formula & symmetry & method & ε$_{∞}$ \\
\hline
Ni2Ag7MoO3F11 & R3 & ML-DFT (r2SCAN) & 4.3 \\
BaZrN2 & R-3m & ML-hybrid DFT (HSE06) & 8 \\
Ba$_{6}$TeSe$_{3}$S$_{2}$ & C2/m, no. 12 & ML-hybrid DFT (HSE06) & 4.7 \\
Ti2YBaO6 & P-1 & ML-hybrid DFT (HSE06) & 5.0 \\